Values estimated by a neural network for known or invented materials (not first-principles results):

compound	symmetry	case	theory	remark	result
Pa-3 RuS2(100)/Pmn21 Cu2CdGeS4(110)	-	-	ML-r2SCAN+rVV10	this method failed a lab check	interfacial work of separation 0.78 J/m2
Na2 Se2	P63/mmc	Se-on-Na antisite (SeNa)	ML-r2SCAN with HSE06 band edges	further charges may be stable	(1-/0) defect level above the top of the valence band 0.96 eV
Cd1 H7 Li10 Rh4 Sc1	P-6	(21-31) surface	ML-r2SCAN	-	work function Φ 3.05 eV
Pm-3m RbHgF3(110)/Pbam Bi2Al4O9(100)	-	-	ML-r2SCAN+rVV10	this method failed a lab check	interfacial work of separation 0.91 J/m2
In1 O4 Ta1	P3121	(11-22) surface	ML-r2SCAN	-	surface energy 0.67 J/m2
O3 Sn1 Zn1	R3c	Cl dopant on an O site (ClO)	ML-HSE06	further charges may be stable	(0/1+) defect level above the top of the valence band 3.16 eV
Tl2Sn4TeCl8	I4/m	-	ML-HSEsol	-	formation energy from the elements -0.97 eV/atom
Pm-3m YPt3(111)/R-3m YOF(0001)	-	-	ML-r2SCAN+rVV10	this method failed a lab check	interfacial work of separation 0.73 J/m2
Ca5 Zn4	C2/m	-	ML-r2SCAN	-	intraband plasma frequency 3.59 eV
P63mc AlN(10-10)/Imma Ca3GeO(110)	-	-	ML-r2SCAN+rVV10	this method failed a lab check	interfacial work of separation 1.60 J/m2
Al1 Mg1 Rb1 Sb2	C2/m	-	ML-r2SCAN+rVV10	-	hole effective mass 0.70 m_e
Ag1 Sn1 Zn6	P-6m2	-	ML-r2SCAN	-	shear modulus of elasticity 18.6 GPa
amorphous Co79Al15Mo6	-	-	ML-r2SCAN	a learned potential made the glass	mass density (ρ) 8.07 g/cm3
O6 P1 Sb3	R-3m	(21-31) surface	ML-r2SCAN+rVV10	-	surface energy 0.30 J/m2
Mn1 O6 Te1 Y1	C2/c	-	ML-r2SCAN+U	-	hole effective mass 5.3 m_e
amorphous Nb-Se-Sb (40 at.% Se and 11 at.% Sb, balance Nb)	-	-	ML-r2SCAN+rVV10	a learned potential made the glass	mass density (ρ) 6.51 g/cm3